Estimated by a model fitted to DFT

According to estimated HSE06, the tellurium-sulfur pair (Te_Ge–S_Ge) in Ge has a binding energy (positive if they attract) (S_Ge(0) + Te_Ge(+2) → S_Ge–Te_Ge(+2)) of 1.47 eV.
According to surrogate HSE06, the chlorine-aluminum pair (Cl_O–Al_In) in bixbyite In2O3 has a binding energy (positive if they attract) (Al_In(0) + Cl_O(+1) → Al_In–Cl_O(+1)) of 0.38 eV.
According to surrogate HSE06, the iron-carbon pair (Fe_Al–C_N) in AlN has a binding energy (positive if they attract) (Fermi level at mid-gap) of 0.36 eV.
At the ML-estimated HSE06 level, Sn on Al's site next to a vacancy of O in α-Al2O3 (R-3c) shows a binding energy (positive if they attract) (Fermi level at the conduction band's bottom) of 2.55 eV.
At the surrogate HSE06 level, Nb on In's site next to interstitial In in zinc-blende InP (F-43m) shows a binding energy (positive if they attract) (between neutral defects) of 0.86 eV.
According to estimated HSE06, O on Si's site next to P on Si's site in alpha-quartz SiO2 (P3221) has a binding energy (positive if they attract) (O_Si(-2) + P_Si(+1) → O_Si–P_Si(-1)) of 2.9 eV.
According to ML-predicted HSE06, the silicon-boron pair (Si_Hf–B_Hf) in monoclinic HfO2 (P2_1/c, no. 14) has a binding energy (positive if they attract) (between neutral defects) of 1.04 eV.
According to estimated HSE06, the carbon-vacancy pair (C_i–v_P) in GaP has a binding energy (positive if they attract) (v_P(+1) + C_i(+1) → v_P–C_i(+2)) of 1.85 eV.